Rough figures, taken from calculations and perturbed at random.

The conduction-band offset (CdS0.9375Te0.0625 minus ZnSe0.4375Te0.5625) that approximate HSE06 with spin–orbit coupling assigns to ZnSe0.4375Te0.5625/CdS0.9375Te0.0625 on InP(001) is -0.74 eV.
For Hg0.0625Mg0.9375Te/In0.8125Al0.1875Sb on CdS0.1875Te0.8125(110) (remark: this method failed a lab check: barrier for electrons), the approximate HSE06 with spin–orbit coupling conduction-band offset (In0.8125Al0.1875Sb minus Hg0.0625Mg0.9375Te) is about -1.1 eV.
For the conduction-band offset (Hg0.375Cd0.625S minus Hg0.1875Cd0.8125S) for the junction between Cd0.8125Hg0.1875S and Cd0.625Hg0.375S, (001) orientation, at the in-plane lattice constant of InP, the approximate HSE06 with spin–orbit coupling value is about -0.27 eV.
Estimated conduction-band offset (Hg0.1875Zn0.8125Se0.8125Te0.1875 minus Zn0.3125Cd0.6875S0.6875Te0.3125) for the junction between Zn0.3125Cd0.6875S0.6875Te0.3125 and Hg0.1875Zn0.8125Se0.8125Te0.1875, (001) orientation, at the in-plane lattice constant of InP (approximate HSE06 with spin–orbit coupling): -0.31 eV.
The approximate dielectric-dependent hybrid with spin–orbit coupling prediction for the conduction-band offset (β-AlGaO3 minus β-Al0.5In0.25Ga1.25O3) of β-Al0.5In0.25Ga1.25O3/β-AlGaO3 on β-Al0.5In0.25Ga1.25O3(010) is 0.82 eV.
The approximate HSE06 with spin–orbit coupling functional places the conduction-band offset (Hg0.125Zn0.875S0.1875Te0.8125 minus ZnSe0.0625Te0.9375) for the junction between ZnTe0.9375Se0.0625 and Hg0.125Zn0.875S0.1875Te0.8125, (001) orientation, at the in-plane lattice constant of Cd0.3125Mg0.6875Se at -0.07 eV.
For Si0.875Sn0.125/Si0.5Ge0.5 on Si0.5Ge0.5(001), the conduction-band offset (Si0.5Ge0.5 minus Si0.875Sn0.125) expected from approximate HSE06 with spin–orbit coupling is about 0.09 eV.
The approximate HSE06 with spin–orbit coupling conduction-band offset (GaSb minus Cd0.75Mg0.25Se) for the junction between Mg0.25Cd0.75Se and GaSb, (110) orientation, at the in-plane lattice constant of GaSb (remark: this method failed a lab check: barrier for electrons) is 0.4 eV.
